{"compound": "In0.25Ga0.75As0.1875Sb0.8125/CdS1−xSex (x = 0.375) heterojunction on a (001) GaSb substrate", "method": "ML-HSE06+SOC", "remark": "this method failed a lab check", "hole barrier from the first layer into the second [eV]": 1.6}
{"compound": "AlN/CdxZn1−xO (x = 0.1875) heterojunction on a (0001) GaN substrate", "method": "ML-HSE06+SOC", "remark": "this method failed a lab check", "hole barrier from the first layer into the second [eV]": -0.7}